According to ML-r²SCAN+rVV10, ordered AgIn$_{0.5}$Ga$_{0.5}$Te$_2$ (#82) (remark: without LO-TO splitting) has a highest optical phonon frequency at Γ of 200 cm^-1.